Neural-network predictions for possibly hypothetical materials.

Q: What does ML-r2SCAN+rVV10 give for glassy TeO2-ZnO-Ta2O5 (molar ratio 86.6:10.3:3.1) (remark: a learned potential made the glass)?
A: The formation energy per atom is -1.26 eV/atom.